Surrogate-model predictions

Calculations on a Fm3̄m InTe(100)/P4₂/mmc PtS(101) junction with surrogate r2SCAN+rVV10 (remark: this method failed a lab check: work of separation) yield an ideal work of separation of 1.09 J/m^2.